Estimates from a network trained on simulations:

Q: What does ML-r2SCAN+rVV10 give for C7H11MnN2O4In in P2_1?
A: The elastic constant (C11) is 40 GPa.

Q: What does ML-r2SCAN+rVV10 give for La4Bi6As3P in P2/m?
A: The elastic constant (C11) is 96 GPa.

Task: estimate the ML-r2SCAN meta-GGA result for CaFe4Zn intermetallic in F-43m.
Answer: elastic constant (C11) 114 GPa

Q: What does ML-r2SCAN+U give for the potassium strontium iron fluoride KSrFeF6 in P2_12_12_1?
A: The elastic constant (C11) is 63 GPa.

Task: estimate the ML-r2SCAN meta-GGA result for Au2GaMg11CaBa4 in Immm.
Answer: elastic constant (C11) 50 GPa

Q: What does ML-r2SCAN+U give for LaNb3O7 in P21/m?
A: The elastic constant (C11) is 285 GPa.

Q: What does ML-r2SCAN meta-GGA give for RaLi2GeS4 in I-42m?
A: The elastic constant (C11) is 71 GPa.

Task: estimate the ML-r2SCAN meta-GGA result for CaZnAl3 in I4mm.
Answer: elastic constant (C11) 124 GPa